At room temperature, the gadolinium copper sulfide GdCuS3 has an ML-estimated highest phonon frequency of 391 cm⁻¹.

At room temperature, the sodium manganese silver oxide NaMn6AgO14 has an ML-estimated highest phonon frequency of 788 cm⁻¹.

At room temperature, the tin calcium sulfide Sn0.89Ca0.11S has an ML-estimated highest phonon frequency of 266 cm⁻¹.

At room temperature, the Sr-V compound SrV2 has an ML-estimated highest phonon frequency of 294 cm⁻¹.